# A fitted model's guesses for possibly hypothetical materials (not simulated directly)

At the ML-r²SCAN level, the (102) surface of Ca12Si3O16(OH)4 in P4/n shows an ionisation energy of 4.43 eV.